Machine-learning estimates, not calculations

- m-ZrO2, complex formed by an aluminum-for-zirconium substitution and a beryllium-for-zirconium substitution: ML-predicted HSE06 (remark: shallow levels aren't counted) (2+/1+) defect level above the top of the valence band 0.49 eV
- ferroelectric orthorhombic HfO2, complex formed by a lutetium-for-hafnium substitution and a lithium interstitial defect: ML-HSE06 (remark: shallow levels aren't counted) (1+/0) defect level above the top of the valence band 0.43 eV
- zinc-blende AlAs (F-43m), Ba on Al's site next to Na on Al's site: estimated HSE06 (remark: shallow levels aren't counted) (0/1-) defect level above the top of the valence band 0.56 eV
- 4H-SiC, complex formed by a boron-for-carbon substitution and a fluorine interstitial defect: surrogate HSE06 (remark: shallow levels aren't counted) (0/2-) defect level above the top of the valence band 2.07 eV
- wurtzite AlN, complex formed by a calcium-for-aluminum substitution and a chlorine-for-nitrogen substitution: estimated HSE06 (remark: shallow levels aren't counted) (2+/1+) defect level above the top of the valence band 0.21 eV
- α-GaN, complex formed by a beryllium-for-gallium substitution and an oxygen interstitial defect: ML-estimated HSE06 (remark: shallow levels aren't counted) (0/1-) defect level above the top of the valence band 1.11 eV
- alpha-Al2O3 (R-3c), complex formed by a fluorine-for-oxygen substitution and a selenium-for-oxygen substitution: ML-HSE06 (remark: shallow levels aren't counted) (3+/2+) defect level above the top of the valence band 1 eV
- zincblende GaAs, complex formed by a bromine-for-arsenic substitution and a gallium antisite on the arsenic site: estimated HSE06 (remark: shallow levels aren't counted) (1+/0) defect level above the top of the valence band 0.25 eV
- zincblende ZnSe, complex formed by a tellurium-for-selenium substitution and a hydrogen interstitial defect: ML-predicted HSE06 (remark: shallow levels aren't counted) (1+/1-) defect level above the top of the valence band 1.73 eV
- zinc-blende GaSb (F-43m), S on Sb's site next to S on Sb's site: estimated HSE06 (remark: shallow levels aren't counted) (2+/0) defect level above the top of the valence band 0.45 eV
- cubic In2O3, complex formed by a sulfur-for-oxygen substitution and a zirconium-for-indium substitution: ML-HSE06 (remark: shallow levels aren't counted) (7+/5+) defect level above the top of the valence band 0.53 eV
- cubic ZnTe, complex formed by a carbon-for-tellurium substitution and a chromium interstitial defect: ML-HSE06 (remark: shallow levels aren't counted) (0/1-) defect level above the top of the valence band 1 eV
- c-BAs, complex formed by an arsenic antisite on the boron site and a nitrogen interstitial defect: ML-predicted HSE06 (remark: shallow levels aren't counted) (0/1-) defect level above the top of the valence band 1.65 eV
- Ga1 In1 O4 Zn1 (P2/m), complex formed by a beryllium-for-gallium substitution and a lithium-for-zinc substitution, an ordered alloy: ML-HSE06 (remark: shallow levels aren't counted) (1-/2-) defect level above the top of the valence band 1.35 eV
- diamond-cubic Ge (Fd-3m), complex formed by a gallium substitutional and a chromium interstitial defect: ML-HSE06 (remark: shallow levels aren't counted) (1+/0) defect level above the top of the valence band 0.41 eV
- h-BN (P63/mmc), Zr on B's site next to interstitial Cu: surrogate HSE06 (remark: shallow levels aren't counted) (0/1-) defect level above the top of the valence band 5.02 eV
- α-quartz GeO2, complex formed by a sulfur-for-oxygen substitution and a scandium-for-germanium substitution: surrogate HSE06 (remark: shallow levels aren't counted) (4+/3+) defect level above the top of the valence band 0.53 eV
- ZrSiO4 (I41/amd), In on Zr's site next to Sr on Si's site: surrogate HSE06 (remark: shallow levels aren't counted) (2+/1+) defect level above the top of the valence band 0.07 eV
- anatase (TiO2), complex formed by a beryllium-for-titanium substitution and a titanium self-interstitial: estimated HSE06 (remark: shallow levels aren't counted) (2+/1+) defect level above the top of the valence band 3.45 eV
- wurtzite ZnO, complex formed by an iron-for-zinc substitution and a selenium-for-oxygen substitution: ML-HSE06 (remark: shallow levels aren't counted) (1+/0) defect level above the top of the valence band 1.84 eV
- rhombohedral LaAlO3, complex formed by a silver-for-aluminum substitution and a fluorine-for-oxygen substitution: ML-HSE06 (remark: shallow levels aren't counted) (1+/0) defect level above the top of the valence band 0.78 eV
- cubic diamond (C), complex formed by a carbon vacancy and a lithium interstitial defect: ML-estimated HSE06 (remark: shallow levels aren't counted) (0/1-) defect level above the top of the valence band 2.59 eV
- α-quartz SiO2, complex formed by a zinc-for-silicon substitution and a vacancy on the silicon sublattice: ML-HSE06 (remark: shallow levels aren't counted) (1-/2-) defect level above the top of the valence band 3.35 eV
- zincblende Si0.5Ge0.5, complex formed by a vanadium-for-silicon substitution and an oxygen interstitial defect, an ordered alloy: estimated HSE06 (remark: shallow levels aren't counted) (0/1-) defect level above the top of the valence band 0.62 eV